{"compound": "rhombohedral Ta2CaF12", "space_group": "R-3", "method": "ML-r²SCAN", "electron band mass [m0]": 19.5}
{"compound": "Sr2ZnSi2RuO8", "space_group": "P-1", "method": "ML-r²SCAN", "clamped-ion permittivity ε∞ computed with the r2SCAN functional": 3.73}